A fitted model's guesses for real and hypothetical materials

When Zr7TiO16 [P-1] is calculated with ML-r²SCAN, the Fröhlich electron-phonon coupling parameter for holes is 4.

When Ca$_2$Rh$_5$SnB$_2$ [P4/mbm] is calculated with ML-r²SCAN (remark: probably metallic, and in good metals electrons carry most of the heat), the κ$_L$,min is 1.1 W m⁻¹ K⁻¹.

We ran ML-r²SCAN on Y$_5$Pd$_4$Cu [P4/mmm] and found that its DOS(E$_F$) is 0.61 per eV per atom.

When EuMn$_2$Al$_2$ [C2/m] is calculated with ML-r²SCAN+U, the magnetic ordering temperature in the mean-field approximation is 434 K.